Estimates, from a fitted model

Table. ML-estimated volume per atom [Å³].
NaH<sub>5</sub>C<sub>3</sub>SIN 14.91
SrNi<sub>2</sub>O<sub>3</sub> 12.74
Ca<sub>0.89</sub>Tb<sub>1.11</sub>MnO<sub>4</sub> 12.32
Cu5Ge2S7 18.33
Cs8Ta6S19 30.6
K<sub>3</sub>AsSe<sub>4</sub> 31.3
ZnTeMoSe6 25.3
Zn<sub>4</sub>NdLa<sub>3</sub>O<sub>10</sub> 13.67